Estimates for ideal, clean interfaces

Formula  Functional  Remark  Work of separation [J/m²]
TiN(100) deposited on Ni3B(010)  estimated r2SCAN+rVV10  -  3.01
Cu(001) on top of rock salt-structured KBr(110)  estimated r2SCAN+rVV10  this method failed a lab check: a work of adhesion's change between two substrates  0.49
RuGa2(001) deposited on AlInAs2(100) [zincblende (110)]  estimated r2SCAN+rVV10  -  1.75
Ti3SiC2(0001) deposited on LiC(112)  estimated r2SCAN+rVV10  this method failed a lab check: work of separation  2.7
R-3m B6P(01-12) on I41/amd BaCu2O2(100)  estimated r2SCAN+rVV10  -  2.51
Cmcm YSi(111) on P-3m1 ThCu2P2(0001)  estimated r2SCAN+rVV10  this method failed a lab check: work of separation  1.71
Y2BiO2(101) deposited on InS(100)  estimated r2SCAN+rVV10  this method failed a lab check: work of separation  0.84
ZnSnP2(101) deposited on ilmenite-type CaSnO3(01-12)  estimated r2SCAN+rVV10  -  0.81
Pt(100) deposited on InGaP2(100) [zincblende (110)]  estimated r2SCAN+rVV10  this method failed a lab check: work of separation  3.5
Cu2GeSe3(010) deposited on Li2Te(110)  estimated r2SCAN+rVV10  -  0.39
ferroelectric orthorhombic HfO2(100) deposited on BaGeF6(10-10)  estimated r2SCAN+rVV10  -  0.75
YPt2(110) deposited on LuPd(110)  estimated r2SCAN+rVV10  -  3.16
Ir(001) on top of C49-structured HfSi2(111)  estimated r2SCAN+rVV10  this method has passed no lab check, and failed one on pairs that react  5.31
CuAu(101) deposited on BaPdS2(010)  estimated r2SCAN+rVV10  this method failed a lab check: work of separation  0.96
Ag(100) deposited on TaS3(10-2)  estimated r2SCAN+rVV10  -  0.59
BaAgP(10-10) deposited on BaGeO3(001)  estimated r2SCAN+rVV10  -  0.57
Yb(111) deposited on NbTe2(20-1)  estimated r2SCAN+rVV10  -  1.9
Ag2F(01-11) deposited on Ni3Se2(11-20)  estimated r2SCAN+rVV10  -  1.86
Im-3m Mo(110) on P2/c YTaO4(010)  estimated r2SCAN+rVV10  this method failed a lab check: work of separation  1.49
Mg3BN3(10-10) deposited on tetragonal ZrO2(100)  estimated r2SCAN+rVV10  -  1.89
R-3c Al2O3(01-12) on I-42m Cu2ZnGeSe4(101)  estimated r2SCAN+rVV10  -  0.57
Gd2BiO2(101) deposited on Tc(10-10)  estimated r2SCAN+rVV10  -  2.27
Li(110) on ZrO2(100) (polar orthorhombic hafnia structure)  estimated r2SCAN+rVV10  this method failed a lab check: a work of adhesion's change between two substrates  1.57
MnSb(10-11) deposited on W2C(010)  estimated r2SCAN+rVV10  -  3.21